Machine-learning estimates, not calculations

hexagonal GeO₂, nearest-neighbor Ti_Ge–Nᵢ pair by estimated HSE06 hybrid DFT (remark: shallow levels aren't counted) -> (+1/0) charge transition level above the VBM 2.71 eV
beta-Ga₂O₃ (C2/m, no. 12), nearest-neighbor Fe_Ga–K_Ga pair by ML-HSE06 hybrid DFT -> binding energy Eb for (Fe_Ga-K_Ga)′′ from Fe_Ga× + K_Ga′′ (> 0 is attractive) 0.12 eV
corundum (Al₂O₃), nearest-neighbor Feᵢ–Hᵢ pair by ML-HSE06 hybrid DFT -> binding energy Eb for (Feᵢ-Hᵢ)••• from Feᵢ•• + Hᵢ• (> 0 is attractive) -0.48 eV
cubic In₂O₃, nearest-neighbor Al_In–Coᵢ pair by ML-estimated HSE06 hybrid DFT (remark: shallow levels aren't counted) -> (+2/+1) charge transition level above the VBM 2.06 eV
GaAs, interstitial Ta (Taᵢ) diffusion, charge state +3 by ML-HSE06 hybrid DFT -> migration barrier 1.85 eV
antiferrodistortive SrTiO₃, nearest-neighbor Ca_Ti–Mn_Ti pair by surrogate HSE06 hybrid DFT -> binding energy Eb for (Ca_Ti-Mn_Ti)• from Ca_Ti× + Mn_Ti• (> 0 is attractive) 0.24 eV
4H-SiC (P6₃mc, no. 186), nearest-neighbor Au_Si–Be_Si pair by ML-estimated HSE06 hybrid DFT (remark: shallow levels aren't counted) -> (+1/0) charge transition level above the VBM 0.05 eV
rhombohedral LaAlO₃ (R3̄c, no. 167), nearest-neighbor Mn_La–Va_O pair by surrogate HSE06 hybrid DFT (remark: shallow levels aren't counted) -> acceptor ionization energy (0/-1) 4.15 eV
YOF (R-3m), La migration by the vacancy mechanism, rhombohedral, on Y's site, paired with a vacancy of Y, charge -3 by ML-predicted r2SCAN meta-GGA -> migration barrier 3.16 eV
ferroelectric orthorhombic HfO₂, nearest-neighbor Kᵢ–Niᵢ pair by ML-HSE06 hybrid DFT -> binding energy Eb for neutral pair from neutral constituents (> 0 is attractive) 0.84 eV
rutile SnO2 (P42/mnm), C on O's site next to interstitial Mn by ML-estimated HSE06 hybrid DFT -> binding energy Eb for (C_O-Mnᵢ)× from C_O′ + Mnᵢ• (> 0 is attractive) 1.84 eV
diamond-cubic C (Fd3̄m, no. 227), Va_C-mediated Nb_C diffusion, charge state -1 by surrogate r2SCAN meta-GGA -> migration barrier 8.87 eV
zincblende SiGe (F4̄3m, no. 216), nearest-neighbor Sn_Si–Va_Si pair, long-range-ordered alloy by ML-estimated HSE06 hybrid DFT (remark: shallow levels aren't counted) -> (0/-1) charge transition level below the CBM 0.67 eV
diamond cubic Si (Fd-3m), interstitial Cu next to interstitial Fe by ML-predicted HSE06 hybrid DFT -> binding energy Eb for Fermi level at the conduction band minimum (> 0 is attractive) 0.42 eV
2H-MoS₂, nearest-neighbor Hf_Mo–Zn_Mo pair by ML-HSE06 hybrid DFT -> binding energy Eb for (Hf_Mo-Zn_Mo)′′ from Hf_Mo′ + Zn_Mo′ (> 0 is attractive) 0.36 eV
GaN, nearest-neighbor Y_Ga–Va_Ga pair by surrogate HSE06 hybrid DFT -> binding energy Eb for (Y_Ga-Va_Ga)• from Y_Ga× + Va_Ga• (> 0 is attractive) 0.46 eV
HfSiO₄ (I4₁/amd, no. 141), nearest-neighbor Sr_Hf–Va_Si pair by ML-estimated HSE06 hybrid DFT -> binding energy Eb for (Sr_Hf-Va_Si)• from Sr_Hf• + Va_Si× (> 0 is attractive) 2.14 eV
fluorite-type NiSi₂ (Fm3̄m, no. 225), Va_Ni-mediated P_Ni diffusion by ML-predicted r2SCAN meta-GGA -> migration barrier 2.67 eV
fluorite-type CaF₂ (Fm3̄m, no. 225), interstitial Si (Siᵢ) diffusion, charge state 0 by ML-HSE06 hybrid DFT -> migration barrier 0.83 eV
HfZrO4 (Pc), S on O's site next to a vacancy of Hf, an ordered alloy by estimated HSE06 hybrid DFT (remark: shallow levels aren't counted) -> (0/-2) charge transition level above the VBM 2.68 eV
bixbyite Y₂O₃ (Ia3̄, no. 206), interstitial Cu (Cuᵢ) diffusion, charge state +2 by ML-r2SCAN meta-GGA -> migration barrier 0.87 eV
AlN (P63mc), As migration by the interstitial mechanism, wurtzite, charge 0 by ML-estimated r2SCAN meta-GGA -> migration barrier 1.08 eV
quartz (SiO₂) (P3₂21, no. 154), nearest-neighbor As_Si–Cu_Si pair by ML-HSE06 hybrid DFT (remark: shallow levels aren't counted) -> acceptor ionization energy (0/-1) 2.62 eV
zincblende ZnS (F4̄3m, no. 216), Va_Zn-mediated Zr_Zn diffusion, charge state -2 by estimated r2SCAN meta-GGA -> migration barrier 1.59 eV